# Properties predicted by machine learning for known or invented materials (not simulated directly)

ML-r²SCAN gives a neutral missing S atom (VS) in cubic Pd3ScS4 (space group Pm-3n, no. 223) (S-rich) a formation enthalpy of 2.06 eV.
ML-r²SCAN gives Ac2MgSiN4 (space group I-4m2) (remark: without LO-TO splitting) an ω_max(Γ) of 791 cm⁻¹.
ML-r2SCAN+rVV10 predicts that tetragonal NbNaK2Se4 (space group I-42m, no. 121) has a bulk modulus K of 21.6 GPa.
ML-r²SCAN gives the (0001) surface of ScPO3 (space group R-3) an ionization potential of 6.02 eV.
ML-r²SCAN gives a tetragonal PtCo2Re(001) slab (space group I-4m2, no. 119) a work function Φ of 4.80 eV.
ML-r2SCAN with HSE06 band edges predicts that Mg on Ga's site in Ba2GaNbO6 (space group Pmn21) (remark: further charges may be stable) has a (0/1-) level relative to the valence band maximum of 0.67 eV.
ML-r2SCAN+rVV10 with HSE06 band edges gives Li3As(10-10) [P6_3/mmc]/ZrGeO4(103) [I4_1/a] a VBO (Li3As − ZrGeO4) of 3.20 eV.
ML-r2SCAN+rVV10 with HSE06 band edges gives monolayer WSi2N4 on NbSe2 (remark: this method failed a lab check) an Ec − EF at the interface of 2.36 eV.